ML-r2SCAN meta-GGA gives Lu₂W₃O₁₂ [C2/m] a mh* of 6.6 m_0.
ML-r2SCAN+U predicts that Cr3Ti3Ta2O16 [Pbca] has a mh* of 9.7 m_0.
ML-r2SCAN+rVV10 gives ordered CuAlS₁.₅Se₀.₅ [C2] a mh* of 1.20 m_0.
ML-r2SCAN meta-GGA predicts that TaO(PO₄) [P4₂/mbc] has a mh* of 2.34 m_0.
ML-r2SCAN+U gives RbBaMnF6 [P3m1] a mh* of 13.5 m_0.
ML-r2SCAN+U predicts that Sr₄Lu₂Sc₅AlO₁₆ [P2₁/c] has a mh* of 3.12 m_0.
ML-r2SCAN meta-GGA gives Ba2Ti3O8 [Pmmn] a mh* of 3.18 m_0.
ML-r2SCAN+rVV10 gives BaZnTiSe₄ [P4/nbm] a mh* of 0.98 m_0.
ML-r2SCAN+rVV10 gives CsReO₂F₄ [P4̄2₁m] a mh* of 35 m_0.
ML-r2SCAN+rVV10 gives Tl₃AlF₇ [Cm] a mh* of 3.05 m_0.
ML-r2SCAN meta-GGA predicts that Ba₂VTeIrSeO₁₁ [P6₃/m] has a mh* of 5.5 m_0.
ML-r2SCAN+rVV10 predicts that RbAlCl₂F₂ [P4/mmm] has a mh* of 2.03 m_0.
ML-r2SCAN meta-GGA predicts that LiCd₂GaS₄ [Pmn2₁] has a mh* of 1.22 m_0.
ML-r2SCAN+rVV10 gives C17H14Li2Br2NAl [P-1] a mh* of 8.7 m_0.
ML-r2SCAN+U+rVV10 gives KTlNiI₄ [Pnnm] a mh* of 1.50 m_0.
ML-r2SCAN meta-GGA gives NaCu₃RuO₆ [R3̄c] a mh* of 3.9 m_0.